Surrogate-model predictions

Calculations on a nearest-neighbor N_O–Naᵢ pair in alpha-aluminum oxide in R3̄c with ML-HSE06 yield a pairing energy (N_O (q = 0) + Naᵢ (q = +1) ⇌ (N_O–Naᵢ) (q = +1), > 0 is attractive) of 0.17 eV.

Calculations on a nearest-neighbor N_O–V_O pair in monoclinic hafnia in P2₁/c with ML-HSE06 yield a pairing energy (N_O (q = +5) + V_O (q = +2) ⇌ (N_O–V_O) (q = +7), > 0 is attractive) of -1.41 eV.